Approximate values from a learned model (not simulated directly):

| Crystal | Theory | Remark | Hole barrier from the first layer into the second [eV] |
|---|---|---|---|
| PbSnO₃/PbZrₓSn₁₋ₓO₃ (x = 0.75) interface on a (001) KTaO₃ substrate | an ML model of a dielectric-dependent hybrid with spin–orbit coupling | this method failed a lab check | -0.20 |